Approximate values from a learned model (not first-principles results)

When a (001)-oriented Pd₄ZnSr₃Se₈ surface in P2₁ is calculated with ML-r²SCAN, the ionization potential is 4.81 eV.

We ran ML-r2SCAN+rVV10 on ZrHfSe₆ in Pm and found that its electron effective mass is 0.43 mₑ.

When Lu₃Zr₅Si₉Ni₁₀ in P6̄ is calculated with ML-r²SCAN, the estimated VBM–CBM gap is 0.00 eV.

We ran ML-r2SCAN+rVV10 on Cs2AgSb in Cmcm and found that its estimated VBM–CBM gap is 1.35 eV.